| crystal | symmetry | case | functional | remark | result |
|---|---|---|---|---|---|
| Br6Fr2Po | Fm-3m | - | ML-r2SCAN+rVV10 | - | bulk modulus 15 GPa |
| HfO4Ra2 | I4/mmm | - | ML-r2SCAN + SOC | - | conduction-band spin-splitting constant α 0.000 eV Å |
| Cr2O10OsPt | P-1 | calculated at 300 K | ML-DFT (r2SCAN) | - | lattice thermal conductivity κL for 100 nm grains 3.4 W/(m·K) |
| CuFeNi2O6Pb2 | Pnc2 | - | ML-r2SCAN+U shifted to the HSE06 gap | - | predicted absorption onset relative to the band gap 0.32 eV |
| Al13CaCu2Pt6Sr6 | I4/mmm | - | ML-vdW-DF3-opt2 | - | DOS at EF 0.46 per eV per atom |
| C20H14N6PdAl4 | P-1 | - | ML-hybrid DFT (HSE06) | - | predicted band gap with SOC 3.0 eV |
| Ba6Cu18In12Mg19 | R-3m | - | ML-DFT (r2SCAN) | - | interband part of Im ε(ω) at a photon energy of 0.75 eV 64 |
| C9H12Cl4O3 | P-1 | - | ML-r2SCAN+rVV10 | - | density of states effective mass of holes 10 m0 |
| Ca3GeSi3Sr | Pmm2 | - | ML-DFT (r2SCAN) | - | plasma frequency along the direction where it is lowest 1.8 eV |
| H5NW4 | R3m | - | ML-DFT (r2SCAN) | - | DOS at EF 0.24 per eV per atom |
| Pm-3m Cu3Au(111) on Fm-3m K2Te(110), fit 3 | - | - | ML-r2SCAN+rVV10 with HSE06 band edges | this method failed a lab check | ΦBp 2.1 eV |
| HfSe4V | C2/m | - | ML-r2SCAN+rVV10 | - | volume scaling exponent of the magnetic moment 0.3 |